Compound; Theory; Remark; Work of separation [J/m²]
Mo3B2(100)/GaP(110); ML-r2SCAN+rVV10; this method failed a lab check; 3.05
AgIn5Se8(001)/cubic C(100); ML-r2SCAN+rVV10; this method failed a lab check; 0.82